Machine-learning estimates, not calculations

estimated r2SCAN+rVV10 run on YZn(110) [Pm-3m] on CuAu3(110) [Pm-3m] finished: interface separation energy = 3.38 J m-2
estimated r2SCAN+rVV10 run on Pnma GeS(100) on R-3m Ca2PI(0001) finished: interface separation energy = 0.19 J m-2
estimated r2SCAN+rVV10 run on VRh3(100) [Pm-3m] on HgF2(110) [Fm-3m] (remark: this method failed a lab check: work of separation) finished: interface separation energy = 3.19 J m-2
estimated r2SCAN+rVV10 run on P63/mmc AuSn(10-11) on F-43m TiPtSn(100) (remark: this method failed a lab check: work of separation) finished: interface separation energy = 2.05 J m-2
estimated r2SCAN+rVV10 run on SrMg2N2(0001) [P-3m1] on RbTbSe2(0001) [R-3m] finished: interface separation energy = 0.24 J m-2
estimated r2SCAN+rVV10 run on ScNi2(100) [Fd-3m] on NiGe(001) [Pnma] finished: interface separation energy = 3.38 J m-2
estimated r2SCAN+rVV10 run on ScRh3(111) [Pm-3m] on Co2MnGe(111) [Fm-3m] finished: interface separation energy = 4.4 J m-2
estimated r2SCAN+rVV10 run on Pb(111) [Fm-3m] on IrSi(010) [Pnma] finished: interface separation energy = 1.91 J m-2